These calculated values have been blurred a little, so none is exact.

As for the Ga-Si pair (Ga_{Zr}–Si_{Zr}) in monoclinic zirconium oxide, the binding energy for (Ga_{Zr}–Si_{Zr})¹⁻ from Ga_{Zr}¹⁻ + Si_{Zr}⁰ (> 0 is attractive) with approximate HSE06 hybrid DFT comes out at 0.81 eV.
With exchange and correlation described by approximate PBE0, the binding energy for (Al_{Y}–Hf_{Y})¹⁺ from Al_{Y}⁰ + Hf_{Y}¹⁺ (> 0 is attractive) for Al on Y's site next to Hf on Y's site in cubic Y2O3 (Ia-3) is 0.4 eV.
Density functional theory with approximate HSE06 hybrid DFT puts the binding energy for Fermi energy at mid-gap (> 0 is attractive) for the Al-Li pair (Al_{Ga}–Liᵢ) in beta-gallia at 0.5 eV.
System: the Si-Zr pair (Si_{La}–Zr_{La}) in hexagonal lanthanum(III) oxide (remark: the host may rearrange around Si_La–Zr_La(-2)); functional: approximate HSE06 hybrid DFT; binding energy for Fermi energy at the conduction band edge (> 0 is attractive): about 1.06 eV.
We report the approximate HSE06 hybrid DFT binding energy for (La_{Zr}–Hᵢ)¹⁺ from La_{Zr}⁰ + Hᵢ¹⁺ (> 0 is attractive) for the La-H pair (La_{Zr}–Hᵢ) in monoclinic zirconium oxide as 0.21 eV.
[approximate r2SCAN meta-GGA] The binding energy for (Sn_{Si}–Hᵢ)¹⁻ from Sn_{Si}⁰ + Hᵢ¹⁻ (> 0 is attractive) for the Sn-H pair (Sn_{Si}–Hᵢ) in quartz (silicon dioxide) (P3₂21) is about 1.78 eV.
If you need the binding energy for Fermi energy at mid-gap (> 0 is attractive) for the Ge-Mn pair (Ge_{Ga}–Mn_{Ga}) in wurtzite gallium(III) nitride, approximate HSE06 hybrid DFT gives 0.55 eV.
The binding energy for (Zr_{Al}–Va_{Al})²⁺ from Zr_{Al}¹⁺ + Va_{Al}¹⁺ (> 0 is attractive) that approximate r2SCAN meta-GGA assigns to the Zr-vacancy pair (Zr_{Al}–Va_{Al}) in w-aluminum nitride (remark: v_Al can rearrange into a lower defect) is about -0.59 eV.
For the N-N pair (N_{O}–N_{O}) in α-quartz silicon dioxide (P3₂21), approximate PBE0 gives the binding energy for (N_{O}–N_{O})¹⁻ from N_{O}¹⁻ + N_{O}⁰ (> 0 is attractive) as 0.36 eV.
This section concerns Al on C's site next to As on C's site in C (Fd-3m), whose binding energy for (Al_{C}–As_{C})⁰ from Al_{C}¹⁻ + As_{C}¹⁺ (> 0 is attractive) in approximate r2SCAN meta-GGA is -0.3 eV.
The short answer is that the approximate r2SCAN meta-GGA binding energy for (Va_{O}–Hᵢ)³⁺ from Va_{O}²⁺ + Hᵢ¹⁺ (> 0 is attractive) for the vacancy-H pair (Va_{O}–Hᵢ) in rhombohedral lanthanum aluminum oxide (R3̄c) is -0.53 eV.
The short answer is that the approximate PBE0 binding energy for (S_{O}–Liᵢ)⁰ from S_{O}⁰ + Liᵢ⁰ (> 0 is attractive) for the S-Li pair (S_{O}–Liᵢ) in monoclinic hafnium dioxide (remark: some electrons of S_O–Li_i(0) may be the host's own; a level of S_O–Li_i may be missing) is about 0.3 eV.
Result for the Bi-F pair (Bi_{Ge}–Fᵢ) in diamond-cubic germanium, approximate HSE06 hybrid DFT level, binding energy for (Bi_{Ge}–Fᵢ)⁰ from Bi_{Ge}¹⁺ + Fᵢ¹⁻ (> 0 is attractive): about 0.78 eV.
Modelling the Sc-Ti pair (Sc_{Si}–Ti_{Si}) in 4H-silicon carbide with approximate r2SCAN meta-GGA, one finds that the binding energy for (Sc_{Si}–Ti_{Si})⁰ from Sc_{Si}⁰ + Ti_{Si}⁰ (> 0 is attractive) is about 0.32 eV.
The predicted binding energy for (N_{O}–Zr_{Sc})³⁺ from N_{O}²⁺ + Zr_{Sc}¹⁺ (> 0 is attractive) for the N-Zr pair (N_{O}–Zr_{Sc}) in cubic scandium(III) oxide (Ia3̄), using approximate r2SCAN meta-GGA, is -0.5 eV.
If you need the binding energy for (Mg_{Si}–Ti_{Si})⁰ from Mg_{Si}⁰ + Ti_{Si}⁰ (> 0 is attractive) for the Mg-Ti pair (Mg_{Si}–Ti_{Si}) in 4H-silicon carbide, approximate HSE06 hybrid DFT gives 0.08 eV.
When Li on Al's site next to Zn on Al's site in wurtzite AlN (P63mc) is treated with approximate HSE06 hybrid DFT, the binding energy for (Li_{Al}–Zn_{Al})¹⁻ from Li_{Al}⁰ + Zn_{Al}¹⁻ (> 0 is attractive) is 0.5 eV.
